Machine-learning estimates, not calculations

| crystal | functional | remark | ideal work of separation [J/m^2] |
|---|---|---|---|
| nickel monoaluminide (110) in contact with yttrium orthovanadate (100) | surrogate r²SCAN+rVV10 | this method failed a lab check: a work of adhesion's change between two substrates | 0.75 |
| Pnma zirconium monogermanide (001) on a Pm-3m YZn (100) substrate | surrogate r²SCAN+rVV10 | - | 2.51 |
| Pm-3m thallium bromide (110) on a Pnma gadolinium scandate (001) substrate | surrogate r²SCAN+rVV10 | - | 0.96 |
| Pm-3m TiTc (100) on a Fm-3m barium selenide (100) substrate | surrogate r²SCAN+rVV10 | this method failed a lab check: work of separation | 1.33 |
| P4/mcc NbTe4(100) on C2/m CuNbO3(110) | surrogate r²SCAN+rVV10 | this method failed a lab check: work of separation | 0.49 |
| P21/m molybdenum ditelluride (001) on a P21/m titanium trisulfide (10-1) substrate | surrogate r²SCAN+rVV10 | this method failed a lab check: work of separation | 0.32 |
| Pnma nickel germanide (101) on a Pnma platinum monogermanide (001) substrate | surrogate r²SCAN+rVV10 | - | 2.27 |
| C2/c magnesium metagermanate (110) on a Fm-3m barium fluoride (111) substrate | surrogate r²SCAN+rVV10 | - | 0.79 |
| I-42d CuAlSe2(101) on R-3m CdCl2(0001) | surrogate r²SCAN+rVV10 | - | 0.16 |
| Fm-3m ThGe (100) on an I4/mcm pentamolybdenum trisilicide (100) substrate | surrogate r²SCAN+rVV10 | - | 3.1 |
| I4/mmm diplatinum silicide (101) on a Pnnm Zr2Se (100) substrate | surrogate r²SCAN+rVV10 | - | 2.09 |
| P63/m Nb3Se4(11-20) on Fm-3m Co(100) | surrogate r²SCAN+rVV10 | - | 1.85 |
| P4/mbm Nb3B2(110) on C2/m Ni3Sn4(20-1) | surrogate r²SCAN+rVV10 | - | 3.3 |
| P42/mnm dititanium nitride (110) on a P42/mnm tin dioxide (110) substrate | surrogate r²SCAN+rVV10 | this method failed a lab check: work of separation | 4.03 |
| I4/mmm NbGa3 (001) on a Pm-3m AuZn (100) substrate | surrogate r²SCAN+rVV10 | - | 2.6 |
| Pm-3n Nb3Pt (100) on a P21/c tantalum oxynitride (100) substrate | surrogate r²SCAN+rVV10 | this method failed a lab check: work of separation | 3.26 |
| molybdenum (110) in contact with Mg-terminated potassium magnesium fluoride (001) | surrogate r²SCAN+rVV10 | this method failed a lab check: a work of adhesion's change between two substrates | 0.56 |
| Fm-3m holmium monotelluride (100) on a Pm-3m Ti3InN (110) substrate | surrogate r²SCAN+rVV10 | - | 2.19 |
| P63/mmc chromium aluminum carbide (0001) on a Pm-3m lanthanum tristannide (100) substrate | surrogate r²SCAN+rVV10 | - | 3.39 |
| niobium (110) in contact with B-terminated zirconium diboride (0001) | surrogate r²SCAN+rVV10 | this method has passed no lab check, and failed one on pairs that react | 6.99 |
| Pm-3m TbZn (110) on a Pm-3m Pd3Sn (111) substrate | surrogate r²SCAN+rVV10 | - | 2.85 |
| Pm-3m Sr3SnO(100) on Pna21 MgSiN2(010) | surrogate r²SCAN+rVV10 | this method failed a lab check: work of separation | 1.92 |
| Pnma iridium monosilicide (011) on a Pnma palladium monogermanide (011) substrate | surrogate r²SCAN+rVV10 | - | 3.08 |
| P4/mbm Hf3Si2 (111) on a Fm-3m copper (111) substrate | surrogate r²SCAN+rVV10 | - | 3.22 |